# Estimates from a network trained on simulations (not simulated directly)

ML-PBEsol run on monoclinic Ba₆Ti₁₂Al₉Ge₅ (P2₁, monoclinic), neutral vacant Ba site, Ba-rich conditions finished: E_f = 2.0 eV
ML-LDA run on Cs2Li2As (I4/mmm) finished: enthalpy of formation = -0.4 eV per atom
ML-r2SCAN+rVV10 with HSE06 band edges run on Sn(100) on ZnAl2O4(001) (spinel structure) finished: φBn = 2.5 eV
ML-HSE06 run on rhombohedral Sc₃GaZr₃O₁₂ (R3, rhombohedral) finished: ε_inf = 4.4
ML-r2SCAN+rVV10 run on a-Ge₄₉Te₁₉Si₁₇Se₁₅ (remark: a learned potential made the glass) finished: formation energy per atom (E_form) = 0.0 eV per atom
ML-HSE06 with spin–orbit coupling run on InAs/MgSe interface on a (001) GaAs substrate (remark: this method failed a lab check) finished: valence band offset ΔEv (positive if lower in MgSe) = 2.0 eV
ML-r²SCAN run on Ta with Cl in solid solution (750 K) finished: free energy of solute segregation to grain boundaries = -1.9 eV
ML-HSE06 run on monoclinic B₂SeS₂ (Cc, monoclinic) finished: estimated energy gap = 2.7 eV